Surrogate-model predictions

compound  symmetry  case  functional  remark  result
α-Al2O3  -  Hf-on-Al substitution and one Cu atom in an interstitial position on neighbouring sites  estimated HSE06  shallow levels aren't counted  transition level above valence band (+3/+2) 2.15 eV
diamond cubic Si  Fd-3m  Pd substituting for Si and the Pd-on-Si substitution on neighbouring sites  ML-estimated HSE06  shallow levels aren't counted  ε(0/-1) referenced to the valence band edge 0.88 eV